In4MgP4Se [R3m] was studied in ML-r2SCAN meta-GGA, where its mean lattice thermal conductivity with one isotope of each element at 300 K by the Boltzmann equation in r2SCAN equals 19.4 W/(m K).
Within ML-r2SCAN meta-GGA, (Ag,Zr)Ox-inserted amorphous SiO2/HfO2 (inserted cations: 50% Ag, 50% Zr) (remark: a learned potential made the glass; this method failed a lab check; the HfO2 is largely crystalline) is found to have a threshold shift of -0.677 V.
the 4H-SiC–a-Ga0.6Be0.4O1.7 interface was studied in ML-r2SCAN with hybrid band edges (remark: a learned potential made the glass; this method failed a lab check), where its electron barrier equals -0.13 eV.
BL InTeBr was studied in ML-r2SCAN+rVV10 (remark: this method failed a lab check), where its work of separation equals 0.203 J/m².
the InGaAs (In fraction 0.5625)/InAlAs (In fraction 0.4375) heterojunction, pseudomorphic on In0.25Al0.75As(001) was studied in ML-HSE06 + SOC (remark: this method failed a lab check), where its hole barrier from the first layer into the second equals 0.35 eV.
Within ML-r2SCAN and r2SCAN+rVV10, TiCrCuS4 [Cm] is found to have a static dielectric constant of 32.8.
Within ML-r2SCAN+rVV10, Zn2Bi2SiO12P2 [P1] is found to have a shear modulus of 34.9 GPa.
Within ML-r2SCAN meta-GGA, Zr3ScGe5SbO20 [I-4m2] is found to have a hole mass of 3.7 m_e.